Surrogate-model predictions

Crystal, Symmetry, Method, Saturation magnetisation μ_0M_s [T]
rhombohedral NiHg2TeO6, R-3, ML-r2SCAN, 0.001
orthorhombic Co2Y2O5, Pnma, ML-HSE06, 0.001